monoclinic Cs2HgGeTe4 (space group C2, #5), (20-1) surface plane; ML-r²SCAN+rVV10; ionization potential: 4.31 eV
P63mc GaN(11-20)/Cmc21 Zn2PN3(100) heterointerface; ML-r²SCAN+rVV10 with HSE06 band edges; Ev(GaN) - Ev(Zn2PN3): 0.47 eV
triclinic BaIn(BF4)F2 (space group P1, #1); ML-hybrid DFT (HSE06); estimated energy band gap: 4.53 eV
Al–La–O glass (38.8 at.% Al, 1.2 at.% La and 60 at.% O); ML-r²SCAN with HSE06's shift (remark: a learned potential made the glass; this method failed a lab check); estimated Tauc gap energy ET: 6.05 eV
Ca3SnGe2Se6 (space group Cm); ML-hybrid DFT (HSE06); estimated energy band gap: 1.08 eV
Si–Ta–Sc–O–N glass (20.7 at.% Si, 11.7 at.% Ta, 2.1 at.% Sc, 48.4 at.% O and 17 at.% N); ML-DFT (r2SCAN) (remark: a learned potential made the glass); formation energy per atom: -2.39 eV per atom
Ni3In2Ga (space group P-6m2), (0001) surface; ML-DFT (r2SCAN); vacuum work function: 4.28 eV
Zr–Al–Ta–O glass (14 at.% Zr, 10 at.% Al, 9.4 at.% Ta and 66.6 at.% O); ML-r²SCAN+rVV10 (remark: a learned potential made the glass); mass density: 5.81 g/cc
LiAlTlAgSnSb4 (space group P2/c); ML-DFT (r2SCAN); bulk modulus B: 40.3 GPa
K2Se3 (space group Cmc21); ML-r²SCAN and r²SCAN+rVV10; electronic part of the relative permittivity (εel): 5.66
trigonal LaGd5Al6O18 (space group P321, #150), lanthanum–gadolinium anti-site defect pair, charge: 0; ML-DFT (r2SCAN); close anti-site pair energy: 0.13 eV
LaScO3/PbZrxSn1−xO3 (x = 0.75) interface, coherently strained to (001)-oriented PbZr0.75Sn0.25O3; an ML model of a dielectric-dependent hybrid with spin–orbit coupling (remark: this method failed a lab check); Ev(LaScO3) - Ev(PbZr0.75Sn0.25O3): -0.71 eV